{"formula": "BaSrAgSb4Rh3", "sg": "P4mm", "xc": "ML-r²SCAN", "plasma frequency [eV]": 3.72}
{"formula": "orthorhombic TbFe12Ni2MoPd3", "sg": "No. 65", "xc": "ML-r²SCAN", "plasma frequency [eV]": 3.44}
{"formula": "tetragonal Ta4Ti3Mn4AlGaFe", "sg": "No. 123", "xc": "ML-r²SCAN", "plasma frequency [eV]": 2.77}
{"formula": "rhombohedral Zn2Ga4Co3IrOs", "sg": "No. 155", "xc": "ML-r²SCAN", "plasma frequency [eV]": 3.34}
{"formula": "tetragonal ScZr2Ru5B2", "sg": "No. 111", "xc": "ML-r²SCAN", "plasma frequency [eV]": 3.64}
{"formula": "trigonal NbFeTe6Se6O4", "sg": "No. 164", "xc": "ML-r²SCAN", "plasma frequency [eV]": 1.55}
{"formula": "tetragonal Ti19Sn", "sg": "No. 83", "xc": "ML-r²SCAN", "plasma frequency [eV]": 2.07}
{"formula": "triclinic Pd2Cu8Zn", "sg": "No. 2", "xc": "ML-r²SCAN", "plasma frequency [eV]": 6.71}
{"formula": "Ba6RhO3", "sg": "P21/c", "xc": "ML-r²SCAN", "plasma frequency [eV]": 1.21}
{"formula": "tetragonal Co4Pd3", "sg": "No. 139", "xc": "ML-r²SCAN", "plasma frequency [eV]": 6.33}
{"formula": "rhombohedral Sc8AgBRh2Au2", "sg": "No. 166", "xc": "ML-r²SCAN", "plasma frequency [eV]": 2.72}
{"formula": "orthorhombic Zr3GaGe", "sg": "No. 63", "xc": "ML-r²SCAN, from the Fermi surface", "mean plasma frequency [eV]": 3.23}